Estimates, from a fitted model

ML-estimated Debye characteristic temperature [K]:
Y3Os0.05Rh0.95 (Pnma, #62), 193
Sc3Re2B3, 477
La5B2Ru3, 195
CrGaFe0.9Ir1.1, 333
NaNd2TaO6, 385
Cu2O7Re2, 276
SrV2F12, 276
Zr4Mn2O, 307
InTiS, 310
La10Bi5Cl4, 174
Ba2CoSe3 (Pnma, #62), 203
Fe1.98Ni0.02As, 300
CeBe, 259
Sc2Tl3In2F15, 228
LiCo2Ge2, 404
Mg4Pd7Hg6, 219
SrPtTm (I4/mmm), 177
Fe0.89Ni0.11, 422
SrAlNi4, 354
GdAl7Fe3, 485
In2NbO2, 265
Na2AuP, 223
PPt2, 204
Ta0.48Ru1.52, 390
BaAs4Au2 (Fddd, #70), 150
Ca2Cd3H13Tl3, 222
TaSe1.3S0.7 (P-3m1, #164), 202
V2S, 513
SrCu2SnTe2Se2, 198
MgLuPt4, 251
Y5Pt3, 185
Ru0.95Ir0.05ZrTi, 312